Neural-network predictions for real and hypothetical materials (not first-principles results).

YAs on top of ZnO(000-1) / ML-r2SCAN with HSE06 band edges (remark: this method failed a lab check) / n-type barrier height: 0.32 eV
Nb3Pt on top of ZnO(10-10) / ML-r2SCAN with HSE06 band edges (remark: this method failed a lab check) / n-type barrier height: -0.11 eV
AuSb2 on SiGe(001) / ML-r2SCAN with HSE06 band edges (remark: this method failed a lab check) / n-type barrier height: 0.74 eV
Hf4CuSi4 on top of AlSb(001) / ML-r2SCAN with HSE06 band edges (remark: this method failed a lab check) / n-type barrier height: 0.94 eV
ZrB2 on top of Si(001) / ML-r2SCAN with HSE06 band edges (remark: this method failed a lab check) / n-type barrier height: 0.38 eV
TiCu on top of F-terminated diamond(001) / ML-r2SCAN with HSE06 band edges (remark: this method failed a lab check) / n-type barrier height: 0.67 eV
MoSi2 on N-terminated diamond(110) / ML-r2SCAN with HSE06 band edges (remark: this method failed a lab check) / n-type barrier height: 2.56 eV
Pt2Ge on top of GaN(0001) / ML-r2SCAN with HSE06 band edges (remark: this method failed a lab check) / n-type barrier height: 1.35 eV